Learned estimates of DFT results for materials that may not exist (not simulated directly).

Calculations on CaCe2S2F4 (Pna21) with ML-DFT-HSE06 yield a predicted band gap of 2.92 eV.
Calculations on Mn3Cd2Fe2MoO10 (P1) with ML-DFT-HSE06 yield a predicted band gap of 1.33 eV.
Calculations on LiBeGaGeTe₅ (P2, No. 3) with ML-DFT-HSE06 yield a predicted band gap of 1.17 eV.
Calculations on Na7Nb2O9 (P-1) with ML-DFT-HSE06 yield a predicted band gap of 3.19 eV.
Calculations on CaLa₂ZrSe₆ (P1, No. 1) with ML-DFT-HSE06 yield a predicted band gap of 2.03 eV.
With ML-DFT-HSE06, we obtain for CsIn₂I₃ (P3̄m1, No. 164) a predicted band gap of 2.45 eV.
Calculations on Li₂IrCl₆ (R3̄, No. 148) with ML-DFT-HSE06 yield a predicted band gap of 0.98 eV.
Calculations on Mg₃Mo₂H₁₈ (P3̄, No. 147) with ML-DFT-HSE06 yield a predicted band gap of 4.59 eV.